Learned estimates of DFT results

| Compound | Symmetry | System | Method | Result |
|---|---|---|---|---|
| NiPdSb2 | Pmc21 | (110) surface | ML-r²SCAN | DFT-r2SCAN CH3 adsorption energy 0.77 eV |
| AlIn2N2Ni7(001) surface | Amm2 | - | ML-RPBE | RPBE adsorption energy of CO -1.00 eV |
| FePd7(112) surface | I4/mmm | - | an ML model of the study of adsorption in HSE06+D4 (starting from r2SCAN's structures) | HSE06-D4 Ead of H -0.75 eV |
| Mn15Si4O24 | P-3m1 | (11-20) surface | ML-RPBE | DFT-RPBE adsorption energy E_ads of O 0.26 eV |
| PtZn | P63/mmc | (11-22) surface | ML-RPBE | RPBE adsorption energy of HCOO -0.88 eV |
| Co6Ti5Zr(110) surface | Cmmm | - | ML-r²SCAN | DFT-r2SCAN NH3 adsorption energy -1.18 eV |
| As2Ba2CsCu3(0001) surface | R-3m | - | ML-r²SCAN | DFT-r2SCAN adsorption energy of atomic hydrogen 0.07 eV |
| CsHgLiS2(110) surface | Cmme | - | an ML model of the study of adsorption in HSE06+D4 (starting from r2SCAN's structures) | adsorption energy E_ads of OH calculated using HSE06 with the D4 dispersion correction 1.25 eV |
| Cs4Y3TaIn8P14 | P4/mmm | (113) surface | ML-RPBE | RPBE adsorption energy of CO -0.59 eV |
| Cd2O8Zr3(100) surface | C2/m | - | ML-RPBE | DFT-RPBE adsorption energy E_ads of O 3.83 eV |
| Co5IrPt4(113) surface | P4/mmm | - | ML-RPBE | RPBE adsorption energy of OH 0.08 eV |
| Bi10Ni11As2S23 | Pm | (011) surface | ML-r²SCAN | DFT-r2SCAN adsorption energy of atomic fluorine -0.37 eV |
| Ag2LiSb3(0001) surface | P-3m1 | - | ML-RPBE | DFT-RPBE adsorption energy E_ads of N 1.38 eV |
| CuGaO4(100) surface | Cmmm | - | ML-RPBE | DFT-RPBE adsorption energy E_ads of N 1.94 eV |
| CuO7TaW(010) surface | C2/c | - | ML-RPBE | DFT-RPBE adsorption energy E_ads of S 0.49 eV |
| Al7Sc3(115) surface | P-4m2 | - | an ML model of the study of adsorption in HSE06+D4 (starting from r2SCAN's structures) | HSE06-D4 Ead of H -0.91 eV |